formula & space group & system & theory & energy required to interchange two atoms on nearby lattice sites [eV] \\
\hline
NaInAs & C2/m & indium–sodium anti-site defect pair, charge: 0 & ML-r2SCAN+rVV10 & 1.12 \\
Ru$_2$Bi & I4/mcm & bismuth–ruthenium anti-site defect pair, charge: 0 & ML-r²SCAN & 2.20 \\
LaS$_5$ & Cmcm & sulfur–lanthanum anti-site defect pair, charge: 0 & ML-r2SCAN+rVV10 & 2.90 \\
Mg2InAsPd9 & P4/mmm & Pd and As on each other's sites, charge: 0 & ML-r²SCAN & 1.32 \\
GaPdBi & P3m1 & gallium–palladium anti-site defect pair, charge: 0 & ML-r²SCAN & 0.90 \\
TiSi & Pnma & silicon–titanium anti-site defect pair, charge: 0 & ML-r²SCAN & 4.82 \\
RhAu & P$\bar{3}$m1 & gold–rhodium anti-site defect pair, charge: 0 & ML-r²SCAN & 0.32 \\
Zr$_8$Cu & I4/m & copper–zirconium anti-site defect pair, charge: 0 & ML-r²SCAN & 0.76 \\